ML-DFT-r2SCAN gives ScPtAg2 (I4/mmm) a resistivity times mean free path along best axis of 13.8 ×10⁻¹⁶ Ω m².
ML-DFT-r2SCAN gives ZnGa8Mg6 (P-3) a resistivity times mean free path along best axis of 11.0 ×10⁻¹⁶ Ω m².
ML-DFT-r2SCAN predicts that ZrSc2MnSi2 (I4mm) has a resistivity times mean free path along best axis of 22.0 ×10⁻¹⁶ Ω m².
ML-DFT-r2SCAN predicts that Ir5MoNb3Zr (Cmcm) has a resistivity times mean free path along best axis of 7.7 ×10⁻¹⁶ Ω m².
ML-DFT-r2SCAN predicts that IrAu2Ba (R3m) has a resistivity times mean free path along best axis of 14.0 ×10⁻¹⁶ Ω m².
ML-DFT-r2SCAN predicts that In4Pd17Se4 (I4/m) has a resistivity times mean free path along best axis of 21.2 ×10⁻¹⁶ Ω m².
ML-DFT-r2SCAN predicts that AuCu2Zn3V2Al3 (Imma) has a resistivity times mean free path along best axis of 20.3 ×10⁻¹⁶ Ω m².
ML-DFT-r2SCAN predicts that PdBa3Na2 (P4) has a resistivity times mean free path along best axis of 37.2 ×10⁻¹⁶ Ω m².
ML-DFT-r2SCAN gives Fe3V3Gd12Cl10 (Cmmm) a resistivity times mean free path along best axis of 35.4 ×10⁻¹⁶ Ω m².
ML-DFT-r2SCAN predicts that Zn5MnLa2 (Cmcm) has a resistivity times mean free path along best axis of 20.4 ×10⁻¹⁶ Ω m².
ML-DFT-r2SCAN gives TiSc5ZrY5N12 (C2/m) a resistivity times mean free path along best axis of 21.7 ×10⁻¹⁶ Ω m².
ML-DFT-r2SCAN gives Ga3ZrPO (P21/m) a resistivity times mean free path along best axis of 18.5 ×10⁻¹⁶ Ω m².
ML-DFT-r2SCAN predicts that CaMo2Ni4 (I4/mmm) has a resistivity times mean free path along best axis of 9.4 ×10⁻¹⁶ Ω m².
ML-DFT-r2SCAN gives SnAuCa (P6_3/mmc) a resistivity times mean free path along best axis of 13.4 ×10⁻¹⁶ Ω m².
ML-DFT-r2SCAN predicts that In2Ir2RhMgY3 (Amm2) has a resistivity times mean free path along best axis of 14.2 ×10⁻¹⁶ Ω m².
ML-DFT-r2SCAN gives AuRhLaAs2 (P4/nmm) a resistivity times mean free path along best axis of 17.7 ×10⁻¹⁶ Ω m².
ML-DFT-r2SCAN predicts that SrPdPtAs (Imm2) has a resistivity times mean free path along best axis of 15.4 ×10⁻¹⁶ Ω m².
ML-DFT-r2SCAN gives AuFeLa2O (P4/mmm) a resistivity times mean free path along best axis of 16.8 ×10⁻¹⁶ Ω m².
ML-DFT-r2SCAN predicts that GaAg5Ca6 (Immm) has a resistivity times mean free path along best axis of 12.9 ×10⁻¹⁶ Ω m².
ML-DFT-r2SCAN gives La3PdPt2 (Cmmm) a resistivity times mean free path along best axis of 11.3 ×10⁻¹⁶ Ω m².
ML-r2SCAN+rVV10 gives PdCa3Ba (Pmn2_1) a resistivity times mean free path along best axis of 40.1 ×10⁻¹⁶ Ω m².
ML-DFT-r2SCAN predicts that Ce4N2Te3 (C2/m) has a resistivity times mean free path along best axis of 120 ×10⁻¹⁶ Ω m².
ML-r2SCAN+rVV10 predicts that SnNi2S3 (P2_1/m) has a resistivity times mean free path along best axis of 19.2 ×10⁻¹⁶ Ω m².
ML-DFT-r2SCAN gives Ni6RhW2 (C2/m) a resistivity times mean free path along best axis of 11.7 ×10⁻¹⁶ Ω m².